Rough figures, taken from calculations and perturbed at random

crystal	space group	case	method	remark	result
3C-silicon carbide	-	defect pair of a carbon antisite on the silicon site and phosphorus at the silicon position (C_Si–P_Si)	approximate HSE06	-	binding energy (positive if they attract) (between neutral defects) 0.24 eV
tetragonal strontium titanate	-	defect pair of magnesium at the titanium position and magnesium at the titanium position (Mg_Ti–Mg_Ti)	approximate HSE06	sensitive to the host's soft mode; the perfect host can distort, which the reference lacks	binding energy (positive if they attract) (Mg_Ti(-2) + Mg_Ti(-2) → Mg_Ti–Mg_Ti(-4)) -0.76 eV
monoclinic hafnium oxide	P21/c, #14	defect pair of a hafnium-site vacancy and a lithium interstitial defect (V_Hf–Li_i)	approximate HSE06	the host may rearrange around v_Hf(-2)	binding energy (positive if they attract) (v_Hf(-2) + Li_i(+1) → v_Hf–Li_i(-1)) 3.13 eV
bixbyite yttrium oxide	-	migration of the Ca_Y–V_Y pair, q = -4	approximate r²SCAN	The guest and the vacancy have formal charges of one sign, so they may repel, and be kept together only by the definition	migration barrier (in all three dimensions) 2.9 eV
2H-tungsten diselenide	-	defect pair of nitrogen at the selenium position and a tungsten-site vacancy (N_Se–V_W)	approximate HSE06	-	transition level below conduction band (-1/-2) 0.8 eV
beta-silicon nitride	-	defect pair of germanium at the silicon position and a silicon-site vacancy (Ge_Si–V_Si)	approximate HSE06	Ge_Si–v_Si can rearrange into a lower defect; v_Si can rearrange into a lower defect	binding energy (positive if they attract) (Ge_Si(0) + v_Si(-2) → Ge_Si–v_Si(-2)) 0.02 eV
zinc-blende gallium arsenide	-	interstitial titanium diffusion, q = +2, unpaired electrons: 2	approximate r²SCAN	-	migration barrier (in all three dimensions) 1.27 eV
c-silicon	-	defect pair of a substitutional bismuth dopant and a substitutional antimony dopant (Bi_Si–Sb_Si)	approximate HSE06	-	transition level above valence band (+1/0) 1.17 eV
α-quartz SiO2	P3221	B on Si's site next to Ga on Si's site	approximate HSE06	-	binding energy (positive if they attract) (B_Si(-1) + Ga_Si(-1) → B_Si–Ga_Si(-2)) -1.14 eV
bixbyite indium oxide	-	defect pair of aluminum at the indium position and gallium at the indium position (Al_In–Ga_In)	approximate HSE06	-	transition level above valence band (+1/0) 0.33 eV
monoclinic zirconia	P21/c, #14	defect pair of hafnium at the zirconium position and a fluorine interstitial defect (Hf_Zr–F_i)	approximate HSE06	Hf_Zr–F_i can rearrange into a lower defect	transition level above valence band (0/-1) 1.34 eV
zircon-type ZrSiO4	-	defect pair of yttrium at the zirconium position and a hydrogen interstitial defect (Y_Zr–H_i)	approximate HSE06	-	binding energy (positive if they attract) (Y_Zr(-1) + H_i(+1) → Y_Zr–H_i(0)) 0.65 eV
diamond-cubic germanium	-	defect pair of a substitutional nitrogen dopant and a substitutional nitrogen dopant (N_Ge–N_Ge)	approximate HSE06	-	binding energy (positive if they attract) (between neutral defects) 2.38 eV
alpha-alumina	-	defect pair of hafnium at the aluminum position and zinc at the aluminum position (Hf_Al–Zn_Al)	approximate HSE06	-	binding energy (positive if they attract) (between neutral defects) 7.13 eV
wurtzite AlN	P63mc	B on Al's site next to Sc on Al's site	approximate HSE06	-	transition level above valence band (0/-1) 5.06 eV
zinc-blende InP	F-43m	Si on In's site next to interstitial H	approximate HSE06	-	transition level below conduction band (+2/0) 0.52 eV